A machine-learned model estimated all of the following values to approximate the stated functional; they are not calculations or measurements. Some random noise has been added.

The estimated r2SCAN result for the dopant segregation energy of a single boron atom replacing Si at an interface site in the Tm/SiGe (110) stack (remark: an idealized interface) is -0.65 eV.
In this work, the segregation energy for the a-ZrO1.71N0.19/SiGe3 (001) heterointerface hosting an extra scandium atom between lattice sites (remark: an idealized interface; a learned potential made the glass) at the estimated r2SCAN level is about -4.0 eV.
For a system consisting of interstitial manganese in the interfacial region of Sc/Ge (100) (remark: an idealized interface), the estimated r2SCAN dopant segregation energy (best interface site relative to the semiconductor interior, negative if the interface is preferred) is -2.1 eV.
For substitutional boron at the interface between Mo (bcc) and Ge (110) (remark: an idealized interface), the estimated r2SCAN bulk-to-interface segregation energy is about -1.60 eV.
